CoRu8 (space group C2/m) by ML-r²SCAN → ρ0λ product 8.9 ×10⁻¹⁶ Ω m²
InCu₂Ca (space group Fm-3m, No. 225) by ML-r²SCAN → ρ0λ product 10.5 ×10⁻¹⁶ Ω m²
Au₂PbTiScCa (space group P6₃/mmc, No. 194) by ML-r²SCAN → ρ0λ product 28.4 ×10⁻¹⁶ Ω m²
PdAsS (space group P213) by ML-r²SCAN → ρ0λ product 19.7 ×10⁻¹⁶ Ω m²
Li3SnGe2 (space group Cmcm) by ML-r²SCAN → ρ0λ product 21.4 ×10⁻¹⁶ Ω m²
B₂Pd₃Pt₃ (space group Cmcm, No. 63) by ML-r²SCAN → ρ0λ product 13.5 ×10⁻¹⁶ Ω m²
BrPt2Sn2 (space group C2/m) by ML-r²SCAN → ρ0λ product 24.3 ×10⁻¹⁶ Ω m²
NiSmGe₂ (space group Cmmm, No. 65) by ML-r²SCAN → ρ0λ product 17.3 ×10⁻¹⁶ Ω m²
Ni₁₂Ga₈Y₆Ge₃ (space group Pm, No. 6) by ML-r²SCAN → ρ0λ product 19.2 ×10⁻¹⁶ Ω m²
Ca2NiSi4Ga3 (space group P-4m2) by ML-r²SCAN → ρ0λ product 18.6 ×10⁻¹⁶ Ω m²
Sc₃LaTe₂ (space group C2/m, No. 12) by ML-r2SCAN+rVV10 → ρ0λ product 49.2 ×10⁻¹⁶ Ω m²
YFe4P2 (space group P42/mnm) by ML-r²SCAN → ρ0λ product 19.8 ×10⁻¹⁶ Ω m²
Pd₂DyGe₂ (space group I4/mmm, No. 139) by ML-r²SCAN → ρ0λ product 11.7 ×10⁻¹⁶ Ω m²
BaY3MgCuMo3N (space group P1) by ML-r²SCAN → ρ0λ product 29.6 ×10⁻¹⁶ Ω m²
La2Pd2Pt4Sb (space group R3m) by ML-r²SCAN → ρ0λ product 24.8 ×10⁻¹⁶ Ω m²
Sn₂Mn₂YC (space group P4/mmm, No. 123) by ML-r²SCAN → ρ0λ product 23.4 ×10⁻¹⁶ Ω m²
Zn₃AgB₆Pd₆ (space group P3m1, No. 156) by ML-r²SCAN → ρ0λ product 19.6 ×10⁻¹⁶ Ω m²
MoCoYLa (space group Pmmn, No. 59) by ML-r²SCAN → ρ0λ product 23.5 ×10⁻¹⁶ Ω m²
AlPd₄Mg₂Y (space group R-3m, No. 166) by ML-r²SCAN → ρ0λ product 12.1 ×10⁻¹⁶ Ω m²
AuLuSi (space group P6₃/mmc, No. 194) by ML-r²SCAN → ρ0λ product 21.7 ×10⁻¹⁶ Ω m²
Ra₆SbO₂ (space group P3, No. 143) by ML-r2SCAN+rVV10 → ρ0λ product 96 ×10⁻¹⁶ Ω m²
Ti₆P₂AlSe₃ (space group C2/m, No. 12) by ML-r2SCAN+rVV10 → ρ0λ product 23.4 ×10⁻¹⁶ Ω m²
CaLaNiZn (space group Amm2) by ML-r²SCAN → ρ0λ product 19.2 ×10⁻¹⁶ Ω m²
GaAgY₄Si₂ (space group R-3m, No. 166) by ML-r²SCAN → ρ0λ product 28.2 ×10⁻¹⁶ Ω m²
Sr2RuGaP (space group P4/mmm) by ML-r²SCAN → ρ0λ product 22.6 ×10⁻¹⁶ Ω m²
Ir₂Ni₃In₂Ca₈ (space group C2/m, No. 12) by ML-r²SCAN → ρ0λ product 31.8 ×10⁻¹⁶ Ω m²
Ir₂MnHf₃ (space group P4/mmm, No. 123) by ML-r²SCAN → ρ0λ product 14.4 ×10⁻¹⁶ Ω m²
Pt₆Ni₂CoTi₃ (space group P4/mmm, No. 123) by ML-r²SCAN → ρ0λ product 22.1 ×10⁻¹⁶ Ω m²
Rh₆LaSiAs₃ (space group P-6m2, No. 187) by ML-r²SCAN → ρ0λ product 19.0 ×10⁻¹⁶ Ω m²
Al3W2Fe (space group P4/mmm) by ML-r²SCAN → ρ0λ product 14.8 ×10⁻¹⁶ Ω m²
Pb₅GaIn₂Tl₂ (space group P4/mmm, No. 123) by ML-r²SCAN → ρ0λ product 13.3 ×10⁻¹⁶ Ω m²
Ir₂Sc₃B₄ (space group P4mm, No. 99) by ML-r²SCAN → ρ0λ product 22.5 ×10⁻¹⁶ Ω m²